This document contains no calculations or measurements, only machine-learned estimates of what each named method would give. Some random noise has been added.

The short answer is that the estimated HSE06 binding energy (neutral pair relative to its separate neutral parts, positive if bound) for Ru occupying one Ge site next to one Zn atom in an interstitial position in Ge is 1.9 eV.
What does estimated HSE06 give for the trap binding energy (last interstitial only, all species neutral, positive if trapped) of silicon containing an interstitial Ta atom attached to a cluster of two Sn substituted next to a vacancy? 2.6 eV.
For an interstitial Au atom bound to the vacancy-centred CV cluster in silicon, the estimated HSE06 attachment energy (one extra neutral interstitial joining a neutral cluster, positive if bound) is 5.7 eV.
The interstitial binding energy (relative to the existing neutral cluster and a distant neutral interstitial, positive if bound) that estimated HSE06 assigns to a vacancy with two Be on neighbouring lattice sites in silicon with the Sc_i defect attached is 3.35 eV.
The estimated HSE06 value of the neutral complex binding energy for Zn substituting for Ge directly beside the Na_i defect in SiGe, ordered as zinc blende (the real alloy is random) is 1.68 eV.
We consider an extra Zn atom between lattice sites trapped by the vacancy-dopant cluster Sn4V in Ge, for which the estimated HSE06 interstitial binding energy (relative to the existing neutral cluster and a distant neutral interstitial, positive if bound) is 2.43 eV.
